the interface of In₀.₆₂₅Ga₀.₃₇₅As₀.₅P₀.₅ with MgTe on a (110) ZnTe substrate was studied in ML-HSE06 + SOC (remark: this method failed a lab check), where its valence band offset Ev(In₀.₆₂₅Ga₀.₃₇₅As₀.₅P₀.₅) − Ev(MgTe) equals 0.57 eV.
the interface of Ga₀.₆₂₅Al₀.₃₇₅As with Al₀.₅In₀.₅P on a (001) In₀.₁₂₅Ga₀.₈₇₅As substrate was studied in ML-HSE06 + SOC (remark: this method failed a lab check), where its valence band offset Ev(Al₀.₃₇₅Ga₀.₆₂₅As) − Ev(In₀.₅Al₀.₅P) equals 0.57 eV.
the interface of In₀.₃₁₂₅Ga₀.₆₈₇₅As₀.₁₂₅Sb₀.₈₇₅ with Ge₀.₃₇₅Si₀.₆₂₅ on a (110) AlSb substrate was studied in ML-HSE06 + SOC (remark: this method failed a lab check), where its valence band offset Ev(In₀.₃₁₂₅Ga₀.₆₈₇₅As₀.₁₂₅Sb₀.₈₇₅) − Ev(Si₀.₆₂₅Ge₀.₃₇₅) equals 0.09 eV.
InP/GaAs0.3125Sb0.6875 on InP(001) was studied in ML-HSE06 + SOC (remark: this method failed a lab check), where its valence band offset Ev(InP) − Ev(GaAs₀.₃₁₂₅Sb₀.₆₈₇₅) equals -1.00 eV.
Within ML-HSE06 + SOC, the interface of Zn₀.₄₃₇₅Cd₀.₅₆₂₅Se₀.₆₂₅Te₀.₃₇₅ with MgTe on a (110) CdTe substrate (remark: this method failed a lab check) is found to have a valence band offset Ev(Zn₀.₄₃₇₅Cd₀.₅₆₂₅Se₀.₆₂₅Te₀.₃₇₅) − Ev(MgTe) of 0.52 eV.
Within ML-HSE06 + SOC, the interface of Hg₀.₄₃₇₅Zn₀.₂₅Cd₀.₃₁₂₅Se with Cd₀.₃₁₂₅Hg₀.₆₈₇₅S on a (110) InAs substrate (remark: this method failed a lab check) is found to have a valence band offset Ev(Hg₀.₄₃₇₅Zn₀.₂₅Cd₀.₃₁₂₅Se) − Ev(Hg₀.₆₈₇₅Cd₀.₃₁₂₅S) of 0.17 eV.
the interface of GaAs with In₀.₃₁₂₅Ga₀.₆₈₇₅As₀.₈₁₂₅P₀.₁₈₇₅ on a (110) In₀.₅Al₀.₅As₀.₃₁₂₅P₀.₆₈₇₅ substrate was studied in ML-HSE06 + SOC (remark: this method failed a lab check), where its valence band offset Ev(GaAs) − Ev(In₀.₃₁₂₅Ga₀.₆₈₇₅As₀.₈₁₂₅P₀.₁₈₇₅) equals 0.08 eV.
the interface of Mg₀.₆₂₅Hg₀.₃₇₅Se with Ga₀.₃₁₂₅Al₀.₆₈₇₅As on a (001) GaSb substrate was studied in ML-HSE06 + SOC (remark: this method failed a lab check), where its valence band offset Ev(Hg₀.₃₇₅Mg₀.₆₂₅Se) − Ev(Al₀.₆₈₇₅Ga₀.₃₁₂₅As) equals -0.92 eV.
the interface of Ge₀.₃₇₅Si₀.₆₂₅ with GaAs₀.₃₇₅P₀.₂₅Sb₀.₃₇₅ on a (001) GaAs substrate was studied in ML-HSE06 + SOC (remark: this method failed a lab check), where its valence band offset Ev(Si₀.₆₂₅Ge₀.₃₇₅) − Ev(GaAs₀.₃₇₅P₀.₂₅Sb₀.₃₇₅) equals -0.28 eV.
the interface of CdTe₀.₈₇₅S₀.₁₂₅ with Mg₀.₂₅Cd₀.₇₅Te on a (001) MgTe substrate was studied in ML-HSE06 + SOC (remark: this method failed a lab check), where its valence band offset Ev(CdS₀.₁₂₅Te₀.₈₇₅) − Ev(Cd₀.₇₅Mg₀.₂₅Te) equals 0.09 eV.
the interface of AlN with Zn₀.₈₁₂₅Mg₀.₁₈₇₅O on a (101̄0) ZnO substrate was studied in ML-HSE06 + SOC (remark: this method failed a lab check), where its valence band offset Ev(AlN) − Ev(Mg₀.₁₈₇₅Zn₀.₈₁₂₅O) equals -0.35 eV.
GaAs0.75Sb0.25/Al0.9375Ga0.0625As on GaAs(001) was studied in ML-HSE06 + SOC (remark: this method failed a lab check), where its valence band offset Ev(GaAs₀.₇₅Sb₀.₂₅) − Ev(Al₀.₉₃₇₅Ga₀.₀₆₂₅As) equals 0.95 eV.